Estimated by a model fitted to DFT

1. Pm-3m TbZn(110) on Fm-3m Pt(100): ML-r²SCAN+rVV10 work of separation 4.81 J/m²
2. orthorhombic Nb3B4 (001) on C49 HfGe2 (010): ML-r²SCAN+rVV10 work of separation 3.75 J/m²
3. cubic MgRh2O4 (100) on cubic SrO (100): ML-r²SCAN+rVV10 work of separation 1.57 J/m²
4. cubic Rb2O (110) on rhombohedral SrZrN2 (10-14): ML-r²SCAN+rVV10 work of separation 0.67 J/m²
5. orthorhombic Rb2ZnCl4 (001) on cubic KBr (100): ML-r²SCAN+rVV10 work of separation 0.23 J/m²
6. rhombohedral Sb2Te3 (0001) on zircon-type CaCrO4 (100): ML-r²SCAN+rVV10 work of separation 0.32 J/m²
7. orthorhombic TiSi (110) on face-centered cubic Au (100): ML-r²SCAN+rVV10 work of separation 2.66 J/m²
8. β-Co (100) on face-centered cubic Pd (100): ML-r²SCAN+rVV10 work of separation 3.94 J/m²
9. Pm-3m MgPd(111) on I-42d CuGaS2(110): ML-r²SCAN+rVV10 (remark: this method failed a lab check: work of separation) work of separation 1.57 J/m²
10. Fm-3m Cu(100) on Pm-3m ZrRu(100): ML-r²SCAN+rVV10 work of separation 3.5 J/m²
11. CrB-type NiB (010) on B2 PrCd (110): ML-r²SCAN+rVV10 work of separation 2.59 J/m²
12. Re (0001)/SrMoO4 (112) interface: ML-r²SCAN+rVV10 (remark: this method failed a lab check: a work of adhesion's change between two substrates) work of separation 0.83 J/m²
13. rhombohedral Ni3S2 (10-11) on tetragonal PaAs2 (001): ML-r²SCAN+rVV10 work of separation 1.94 J/m²
14. ζ-Fe2N-type V2C (110) on t-ZrO2 (100): ML-r²SCAN+rVV10 (remark: this method failed a lab check: work of separation) work of separation 3.35 J/m²
15. cubic YH2 (110) on body-centered cubic Nb (111): ML-r²SCAN+rVV10 work of separation 2.22 J/m²
16. I4/m Hf5Te4(110) on P63mc CdS(10-10): ML-r²SCAN+rVV10 (remark: this method failed a lab check: work of separation) work of separation 0.74 J/m²
17. orthorhombic ScGe (001) on orthorhombic Li2PdO2 (001): ML-r²SCAN+rVV10 (remark: this method failed a lab check: work of separation) work of separation 1.39 J/m²
18. orthorhombic BaCl2 (001) on cubic GaAs (111)A: ML-r²SCAN+rVV10 work of separation 0.45 J/m²
19. P-6m2 WC(11-20) on C2/m NbTe2(20-1): ML-r²SCAN+rVV10 work of separation 1.42 J/m²
20. cubic ZrC (100) on monoclinic MgWO4 (11-1): ML-r²SCAN+rVV10 (remark: this method failed a lab check: work of separation) work of separation 1.51 J/m²
21. orthorhombic Fe3Al2Si4 (010) on monoclinic NbTe2 (20-1): ML-r²SCAN+rVV10 work of separation 1.4 J/m²
22. hexagonal SrCuAs (0001) on rhombohedral Bi2Te2Se (0001): ML-r²SCAN+rVV10 work of separation 0.82 J/m²
23. orthorhombic ScSi (001) on cubic BAs (110): ML-r²SCAN+rVV10 (remark: this method failed a lab check: work of separation) work of separation 1.74 J/m²
24. Rh (001)/MoC (10−11) interface: ML-r²SCAN+rVV10 (remark: this method has passed no lab check, and failed one on pairs that react) work of separation 5.21 J/m²
25. hexagonal GaS (0001) on cubic Ge (111): ML-r²SCAN+rVV10 work of separation 0.34 J/m²
26. cubic HfW2 (100) on rhombohedral Ti5Al2C3 (0001): ML-r²SCAN+rVV10 work of separation 4.32 J/m²
27. CsCl-type YAg (110) on rhombohedral Bi (01-12): ML-r²SCAN+rVV10 work of separation 1.74 J/m²
28. R-3c LaCuO3(11-20) on I-42d CuAlS2(110): ML-r²SCAN+rVV10 (remark: this method failed a lab check: work of separation) work of separation 1.9 J/m²
29. corundum-type Mg4Nb2O9 (0001) on rhombohedral Ga2O3 (0001): ML-r²SCAN+rVV10 work of separation 2.56 J/m²
30. tetragonal Zr5Te4 (110) on cubic LuMg (110): ML-r²SCAN+rVV10 work of separation 1.59 J/m²
31. Co (0001)/Si2N2O (010) interface: ML-r²SCAN+rVV10 (remark: this method failed its lab check) work of separation 2.46 J/m²
32. cubic Ta3Al2C (100) on cubic Ir (100): ML-r²SCAN+rVV10 work of separation 5.47 J/m²